Surrogate-model predictions for possibly hypothetical materials

| Crystal | Space group | Theory | Hole eff. mass [mₑ] |
|---|---|---|---|
| tetragonal Mn2Tl2As2O7 | #115 | ML-r2SCAN | 8.9 |
| Na2Y2ZrSe6 | C2/m | ML-r²SCAN+rVV10 | 0.66 |